Estimates for ideal, clean interfaces

Calculations on Pnma Nb2C(201) on P-3m1 PtSe2(0001) with ML-r2SCAN+rVV10 yield a work of separation (WoS) of 2.03 J m-2.

Calculations on C2/m Nb2Se(001) on I4/mcm KInTe2(110) with ML-r2SCAN+rVV10 (remark: this method failed a lab check: work of separation) yield a work of separation (WoS) of 0.68 J m-2.

With ML-r2SCAN+rVV10, we obtain for Fm-3m TbTe(100) deposited on Fm-3m YSe(100) a work of separation (WoS) of 0.56 J m-2.

Calculations on C2/m NbSb2(20-1) on Pnma Ni2Si(100) with ML-r2SCAN+rVV10 yield a work of separation (WoS) of 2.58 J m-2.